Compound; Symmetry; Method; ε_2 at 0.75 eV excluding the intraband (Drude) term
trigonal La4Zn8CuGe6Pt; P-3m1; ML-r2SCAN meta-GGA; 29.2